Approximate values: calculated results with some random noise added.

The approximate r2SCAN meta-GGA diffusivity activation energy E_A for Ag migration by the vacancy mechanism in Ta (Im-3m, bcc, on Ta's site, paired with a vacancy of Ta) is about 3.94 eV.
The approximate r2SCAN meta-GGA data give the diffusivity activation energy E_A for the palladium–vacancy pair moving on the niobium sublattice in bcc columbium (Im-3m, cubic) as about 3.50 eV.
Checked the approximate r2SCAN meta-GGA diffusivity activation energy E_A for the germanium–vacancy pair moving on the niobium sublattice in bcc columbium (Im-3m, cubic) and got about 3.29 eV.
Approximate r2SCAN meta-GGA diffusivity activation energy E_A for the germanium–vacancy pair moving on the iridium sublattice in fcc iridium (Fm-3m, cubic): 3.60 eV.
